Estimates, from a fitted model

For each compound: ML-estimated volume per atom [Å³]; ML-estimated Debye temperature θ_D [kelvin]
RbAlSe2 (P63/mmc, #194) 30.8 161
BiSe3CCl6N 26.2 139
RbYO2 16.95 400
N3SCl2 19.52 182
As2FeO6 10.10 543
MnSb2Pb2O8 13.83 328
As5O8 15.96 242
Sr6Co3Si2W3O22 12.50 401
YbO5Fe 13.99 308
Br2C6H4MnTe2 18.00 175
InBiTe3 32.5 149
Zn3Ga2Cl2O5 15.78 317
P0.2Sb0.8BrO2F6 15.44 186
ReH6IrS3O4 12.50 247
AgC4SO3F9 13.75 193
CeIrBrO4 (Pc, #7) 16.01 261
CaCrAu 21.3 226
VCo2Ge 11.97 380
Na2.97Li0.03P2H10CBr2O11 11.67 333
Er1.5Dy0.5Ni12As7 13.76 338
TeH9Si3S2F5 (P21/c, #14) 14.75 201
Eu2AlPd2 23.0 198
Ba2FeAs2 29.6 207
SbCl3O (P1, #1) 25.2 167
Na3Eu2Nb3W2O18 12.84 387
CuPH4CO4 9.54 367
SbBBaO5 (Pnma, #62) 13.40 411
Ag2SiS3 21.0 221
Cs1.85Sn0.15Ge2S5 30.3 162
Cs3H5IC8OF2 17.59 164
thallium(III) chloride 28.7 123
CsP3PbO9 15.82 287